A fitted model's guesses for possibly hypothetical materials (not first-principles results).

ML-r2SCAN with HSE06 band edges run on Y3RhO6 (space group Ia-3), Al substitutional on Y, growth conditions most conducive to defect formation (remark: further charges may be stable) finished: defect formation energy at the valence band maximum (q = +1) = 1.0 eV
ML-r2SCAN with HSE06 band edges run on Fr2Ca6Si4O15 (space group P2/c), native O interstitial, growth conditions most conducive to defect formation (remark: further charges may be stable) finished: defect formation energy at the valence band maximum (q = +1) = 1.5 eV
ML-r2SCAN+rVV10 with HSE06 band edges run on Na4ZnP2 (space group R-3m), Mg substitutional on Na, growth conditions most conducive to defect formation (remark: further charges may be stable) finished: defect formation energy at the valence band maximum (q = +1) = -0.5 eV
ML-r2SCAN with HSE06 band edges run on Y3Sc3Ag2F20 (space group I4/mcm), native F interstitial, growth conditions most conducive to defect formation (remark: further charges may be stable) finished: defect formation energy at the valence band maximum (q = +1) = 0.8 eV